Surrogate-model predictions (not first-principles results):

ML-r2SCAN predicts that the (061) orthorhombic Fe₅P₂ surface in Cmmm, No. 65 has an E_vac − E_F of 4.50 eV. ML-r2SCAN+U and HSE06 gives monoclinic Co₂Ga₂O₁₁Se₂ in P2₁/m, No. 11 an ε_inf of 3.28. ML-HSE06 + spin-orbit coupling gives the CdSe–Zn₀.₄₃₇₅Cd₀.₅₆₂₅Se₀.₁₈₇₅Te₀.₈₁₂₅ heterointerface, pseudomorphic on Zn₀.₅₆₂₅Cd₀.₄₃₇₅Te(001) (remark: this method failed a lab check) a conduction-band offset (second layer minus the first layer) of 0.68 eV. ML-r2SCAN+U predicts that the (100) orthorhombic ReSbO₅ surface in P2₁2₁2₁, No. 19 has an ionisation energy of 7.83 eV.